ML-r²SCAN+rVV10 gives the (010) surface of CuAsS in Pnma a vacuum work function of 5.16 eV.
ML-DFT-r2SCAN predicts that the (010) surface of Ti2V3C4 in C2/m has a vacuum work function of 3.99 eV.
ML-DFT-r2SCAN predicts that the (100) surface of WIrZn in F-43m has a vacuum work function of 4.47 eV.
ML-DFT-r2SCAN gives the (001) facet of Sc5ZrAl6 intermetallic in Immm, no. 71 a vacuum work function of 3.83 eV.